formula; space group; case; functional; remark; result
ZnHfN2; C2; -; ML-r²SCAN; -; static dielectric constant κ 16.0
SrGa2Si2O8; C2/c; -; ML-r²SCAN; -; effective mass of a hole (m*_h) 13.3 m_e
Ga2O3 (gallium(III) oxide); #167; gallium vacancy diffusion, ion charge: 3, path: the easiest; ML-HSE06 on a learned potential's paths; -; migration barrier 1.62 eV
(100)-oriented AgCrF6 surface; #12; from the bulk band edges; ML-r²SCAN+U; -; ionisation energy 8.50 eV
TlGaBr4; #14; -; ML-r²SCAN+rVV10; -; CBM effective mass 1.22 m_e
Ni2Ge3O8; #64; -; ML-r²SCAN+U and HSE06; -; optical dielectric constant 3.80
Tl2NbSe2; #160; -; ML-r²SCAN+rVV10; -; intraband plasma frequency 3.34 eV
R-3m BaSiF6(11-20) on P63mc AlN(11-20); -; -; ML-r²SCAN+rVV10 with HSE06 band edges; -; valence band lineup (BaSiF6 measured from AlN) -4.32 eV
amorphous Sb63Mg28Ta9 oxide; -; -; ML-r²SCAN; a learned potential made the glass; E_form -2.20 eV/atom
W (tungsten); -; dilute V impurity; ML-r²SCAN; -; heat of solution with respect to the pure elemental solute -0.37 eV
tantalum nitride (110)/1L α-In2Se3 (tetrahedral indium down) contact; -; -; ML-r²SCAN+rVV10 with HSE06 band edges; this method failed a lab check; electron Schottky barrier 0.47 eV
ScTi2Ni9; #123; -; ML-r²SCAN; -; G-modulus 97 GPa